# Estimates from a network trained on simulations

ML-r2SCAN run on MgRh6Sb4 (Cmcm, no. 63), (130)-oriented surface finished: work function = 4.48 eV